Machine-learning estimates, not calculations

## hexagonal Sm(0001)/cubic Cu$_3$Au(110) interface
surrogate r2SCAN+rVV10 results
ideal work of separation: 3.17 J/m²

## Cu$_3$Au(111) on top of Ti-terminated Ti$_2$SC(0001)
surrogate r2SCAN+rVV10 results
remark: this method has passed no lab check, and failed one on pairs that react
ideal work of separation: 3.88 J/m²

## I4/mmm VNi3(112) on I4/mmm TiAl3(101)
surrogate r2SCAN+rVV10 results
ideal work of separation: 4.13 J/m²

## cubic BP(110)/hexagonal WSe$_2$(0001) interface
surrogate r2SCAN+rVV10 results
ideal work of separation: 0.32 J/m²

## cubic NaBr(100)/delafossite CuCrO$_2$(1-102) interface
surrogate r2SCAN+rVV10 results
ideal work of separation: 0.43 J/m²

## antiperovskite Ti$_3$AlN(111)/cubic SrS(100) interface
surrogate r2SCAN+rVV10 results
remark: this method failed a lab check: work of separation
ideal work of separation: 0.96 J/m²

## Fm-3m LiH(100) on Pnma Sb2Se3(101)
surrogate r2SCAN+rVV10 results
ideal work of separation: 0.29 J/m²

## cubic YbHg(110)/cubic ScS(100) interface
surrogate r2SCAN+rVV10 results
ideal work of separation: 1.18 J/m²

## fcc Pt(110)/orthorhombic Ba$_2$ZnAs$_2$(010) interface
surrogate r2SCAN+rVV10 results
remark: this method failed a lab check: work of separation
ideal work of separation: 2.21 J/m²

## C15 ScNi$_2$(110)/cubic LaSn$_3$(100) interface
surrogate r2SCAN+rVV10 results
ideal work of separation: 3.03 J/m²

## cubic CdSe(110)/cubic NaBr(110) interface
surrogate r2SCAN+rVV10 results
ideal work of separation: 0.62 J/m²

## zircon-type TbVO$_4$(100)/tetragonal CuGaSe$_2$(110) interface
surrogate r2SCAN+rVV10 results
ideal work of separation: 0.56 J/m²